Surrogate-model predictions for materials that may not exist (not simulated directly)

Formula	Symmetry	Functional	Hole mass [m0]
CsTlTi2O6	P3m1	ML-r²SCAN	4.8
Tl₂ZnBr₄	P2₁/m	ML-r2SCAN+rVV10	1.22
TlZnVF₆	Imma	ML-r2SCAN+U	17.5
FrK₂CrO₄	Pc	ML-r2SCAN+U	13.8
MgCd₃Cl₂F₆	P1	ML-r2SCAN+rVV10	4.2
Ba₃NP	P2₁/c	ML-r2SCAN+rVV10	1.13
RaSrHfSnO₆	P-1	ML-r²SCAN	2.67
C7H12O4	C2	ML-r2SCAN+rVV10	7.5
LuSb(SO₃)₂	C2/c	ML-r²SCAN	4.0
(NH₄)₂Ca₃(SO₄)₃(OH)₂·2H₂O	Cmc2₁	ML-r2SCAN+rVV10	18.9
Pb₂MgO₅	Cmcm	ML-r²SCAN	1.76
Na2NpSi3O9	P63/m	ML-r²SCAN	26.2